A fitted model's guesses for materials that may not exist:

Cd2GeSiP4 (I-4), Sb on Ge's site, in the growth that favours it most | ML-r²SCAN with HSE06 band edges (remark: further charges may be stable) | defect formation energy E^f for a mid-gap Fermi level 1.17 eV
rhombohedral Sn2CuCa8 (R3) | ML-r2SCAN | bulk modulus B 27.6 GPa